InAs0.875Sb0.125/In0.3125Ga0.6875As0.0625Sb0.9375 interface (substrate: GaSb(110)); ML-HSE06+SOC (remark: this method failed a lab check); conduction band offset of the second layer with respect to the first layer: 0.75 eV
In0.5Al0.5P/Al0.1875Ga0.8125As interface (substrate: GaAs(001)); ML-HSE06+SOC (remark: this method failed a lab check); conduction band offset of the second layer with respect to the first layer: 0.00 eV
In0.125Al0.875As/InP interface (substrate: InAs0.0625P0.9375(110)); ML-HSE06+SOC (remark: this method failed a lab check); conduction band offset of the second layer with respect to the first layer: -0.51 eV
Al0.375Ga0.625As/Al0.9375Ga0.0625As interface (substrate: GaAs(110)); ML-HSE06+SOC (remark: this method failed a lab check); conduction band offset of the second layer with respect to the first layer: -0.18 eV
InP/MgSe0.9375Te0.0625 interface (substrate: InP(001)); ML-HSE06+SOC (remark: this method failed a lab check); conduction band offset of the second layer with respect to the first layer: 0.78 eV
In0.4375Ga0.5625As/Al0.1875Ga0.8125As0.0625P0.9375 interface (substrate: In0.25Al0.75P(001)); ML-HSE06+SOC (remark: this method failed a lab check); conduction band offset of the second layer with respect to the first layer: 0.35 eV
GaP/Al0.25Ga0.75As interface (substrate: GaP(001)); ML-HSE06+SOC (remark: this method failed a lab check); conduction band offset of the second layer with respect to the first layer: -0.08 eV
Al0.4375Ga0.5625As0.3125P0.6875/Hg0.625Cd0.375S interface (substrate: In0.0625Al0.9375As0.5P0.5(001)); ML-HSE06+SOC (remark: this method failed a lab check); conduction band offset of the second layer with respect to the first layer: -1.26 eV
In0.25Ga0.75As0.75Sb0.25/GaP0.25Sb0.75 interface (substrate: InP(001)); ML-HSE06+SOC (remark: this method failed a lab check); conduction band offset of the second layer with respect to the first layer: 0.57 eV
GaAs0.5625P0.4375/Al0.9375Ga0.0625As0.875Sb0.125 interface (substrate: GaAs(001)); ML-HSE06+SOC (remark: this method failed a lab check); conduction band offset of the second layer with respect to the first layer: -0.18 eV
In0.375Ga0.625As/In0.125Al0.625Ga0.25As0.375Sb0.625 interface (substrate: In0.6875Al0.3125As(001)); ML-HSE06+SOC (remark: this method failed a lab check); conduction band offset of the second layer with respect to the first layer: 1.09 eV
Hg0.625Cd0.375Te/Cd0.5625Mg0.4375Te interface (substrate: HgS(001)); ML-HSE06+SOC (remark: this method failed a lab check); conduction band offset of the second layer with respect to the first layer: 0.90 eV